Machine-learning estimates, not calculations

polar orthorhombic HfO2, C at a site normally held by Hf with substitutional F on the O site as its nearest neighbour
functional: ML-predicted HSE06
remark: shallow levels aren't counted
transition level above valence band (+3/+2): 0.6 eV

bromellite (BeO), complex of a N atom occupying an O site and substitutional Nb on the Be sublattice
functional: ML-HSE06
remark: shallow levels aren't counted
+1/0 thermodynamic level (from VBM): 4.76 eV

HfZrO4 (Pc), N_O substitution paired with W substituting for Zr, an ordered alloy
functional: ML-HSE06
remark: shallow levels aren't counted
+7/+5 ionization level above the VBM: 0.83 eV

InGaZnO4 (P2/m), nearest-neighbor pair of a W atom occupying a Zn site and substitutional La on the In sublattice, an ordered alloy
functional: ML-estimated HSE06
remark: shallow levels aren't counted
energy of the +2/+1 transition above the valence band top: 2.7 eV

β-Ga2O3, interstitial Li next to interstitial N
functional: estimated HSE06
remark: shallow levels aren't counted
thermodynamic +2/+1 level above the valence band: 1.99 eV

alpha-quartz SiO2, C_Si-Ca_Si pair
functional: ML-HSE06
remark: shallow levels aren't counted
+2/+1 thermodynamic level (from VBM): 0.44 eV

α-Al2O3, nearest-neighbor pair of an extra, interstitial Be atom and Re replacing an Al atom
functional: surrogate HSE06
remark: shallow levels aren't counted
position of the -1/-2 level above the VBM: 7.45 eV

4H-SiC, Mn substituting for C and the N_Si substitutional defect side by side
functional: ML-HSE06
remark: shallow levels aren't counted
ε(0/-1) above the valence band maximum: 2.37 eV

bixbyite In2O3, Be in place of one In atom next to substitutional N on the O sublattice
functional: ML-HSE06
remark: shallow levels aren't counted
thermodynamic +2/+1 level above the valence band: 2.01 eV

diamond-cubic Ge, interstitial N with one Bi atom in place of a host Ge atom as its nearest neighbour
functional: surrogate HSE06
remark: shallow levels aren't counted
thermodynamic +1/0 level above the valence band: 0.15 eV

wurtzite AlN, Sn on Al's site next to interstitial O
functional: ML-estimated HSE06
remark: shallow levels aren't counted
+1/-1 level relative to the VBM: 2.4 eV

wurtzite ZnO (P63mc), complex of substitutional Ag on the Zn sublattice and As on the O site
functional: ML-estimated HSE06
remark: shallow levels aren't counted
thermodynamic 0/-1 level above the valence band: 1.79 eV